Surrogate-model predictions

ML-estimated HSE06 run on zinc-blende InP [F-43m], Cu at an interstitial site and Zn occupying one In site side by side finished: association energy for Zn_In(-1) + Cu_i(+1) → Zn_In–Cu_i(0) = 0.52 eV
ML-HSE06 run on rutile SnO2 [P42/mnm], arsenic at an oxygen site paired with germanium on the tin site finished: binding energy (positive if they attract) (As_O(-1) + Ge_Sn(0) → As_O–Ge_Sn(-1)) = 0.45 eV
estimated HSE06 run on θ-Al2O3, Mg substituting for Al next to a Sn_Al substitution finished: complex binding energy for total charge -2 = -0.3 eV
ML-r2SCAN run on ZrO2 [P42/nmc], -3 state of vacancy-assisted Fe on Zr sites (with V_Zr), tetragonal finished: migration barrier = 2.84 eV
estimated HSE06 run on Si-I, P_Si-Pd_Si pair finished: binding energy (positive if they attract) (P_Si(+1) + Pd_Si(-1) → P_Si–Pd_Si(0)) = 0.85 eV
ML-predicted HSE06 run on wurtzite GaN [P63mc], In on Ga's site next to interstitial Co (remark: shallow levels aren't counted) finished: location of ε(+3/+2) above the valence band edge = 0.09 eV
surrogate HSE06 run on monoclinic HfO2, substitutional Fe on the Hf sublattice next to P on the O site finished: binding energy for all-neutral constituents = 3.08 eV
estimated HSE06 run on germanium, vacancy of Ge next to interstitial Ni (remark: shallow levels aren't counted) finished: E(0/-1) − E_VBM = 0.14 eV